Estimates for ideal, clean interfaces

formula & functional & remark & result \\
\hline
Co (0001) [P6$_{3}$/mmc] grown on MgF$_{2}$ (110) [P4$_{2}$/mnm] & surrogate r²SCAN+rVV10 & this method failed a lab check: work of separation & work of separation (WoS) 0.6 J m-2 \\
VNi$_{3}$ (001) [I4/mmm] grown on Ta$_{3}$Al$_{2}$C (100) [P4$_{1}$32] & surrogate r²SCAN+rVV10 & - & work of separation (WoS) 5.02 J m-2 \\
LaMg$_{3}$ (100) [Fm$\bar{3}$m] grown on B$_{6}$O (01$\bar{1}$2) [R$\bar{3}$m] & surrogate r²SCAN+rVV10 & this method failed a lab check: work of separation & work of separation (WoS) 3.23 J m-2 \\
GaSe (0001) [P6$_{3}$/mmc] grown on CaZnF$_{4}$ (112) [I4$_{1}$/a] & surrogate r²SCAN+rVV10 & - & work of separation (WoS) 0.34 J m-2 \\
I4/mmm TiGa3(001) on Fm-3m Pt(100) & surrogate r²SCAN+rVV10 & - & work of separation (WoS) 4.8 J m-2 \\
Fm-3m VH2(110) on R-3m RbSmS2(0001) & surrogate r²SCAN+rVV10 & this method failed a lab check: work of separation & work of separation (WoS) 0.25 J m-2 \\
Ti (0001) coating on TaN (110) (rock salt structure) & surrogate r²SCAN+rVV10 & this method has passed no lab check, and failed one on pairs that react & interfacial cleavage energy 4.75 J m-2 \\
FeCo (110) [Pm$\bar{3}$m] grown on LiBr (110) [Fm$\bar{3}$m] & surrogate r²SCAN+rVV10 & this method failed a lab check: work of separation & work of separation (WoS) 0.64 J m-2 \\
P63/mmc Cr2AlC(0001) on I4/mcm Nb5Si3(110) & surrogate r²SCAN+rVV10 & - & work of separation (WoS) 4.83 J m-2 \\
Fm-3m SrCl2(110) on Pm-3m CsCl(110) & surrogate r²SCAN+rVV10 & - & work of separation (WoS) 0.44 J m-2 \\
Ta (110) coating on RuSi (110) (caesium chloride type) & surrogate r²SCAN+rVV10 & this method has passed no lab check, and failed one on pairs that react & interfacial cleavage energy 4.56 J m-2 \\
Ga$_{4}$GeO$_{8}$ (001) [C2/m] grown on KCl (100) [Fm$\bar{3}$m] & surrogate r²SCAN+rVV10 & - & work of separation (WoS) 0.49 J m-2 \\
Ta$_{2}$Se (001) [P4/nmm] grown on Nb$_{2}$C (100) [Pnma] & surrogate r²SCAN+rVV10 & - & work of separation (WoS) 1.85 J m-2 \\
Im-3m Li(110) on C2/m NbAs2(20-1) & surrogate r²SCAN+rVV10 & - & work of separation (WoS) 2.27 J m-2 \\
NiAl (110) coating on TaN-ended Ta$_{2}$N ($\bar{1}$2$\bar{1}$1) (ε-Fe2N type) & surrogate r²SCAN+rVV10 & this method has passed no lab check, and failed one on pairs that react & interfacial cleavage energy 3.43 J m-2 \\
WP$_{2}$ (010) [Cmc2$_{1}$] grown on PrCd (100) [Pm$\bar{3}$m] & surrogate r²SCAN+rVV10 & - & work of separation (WoS) 3.07 J m-2 \\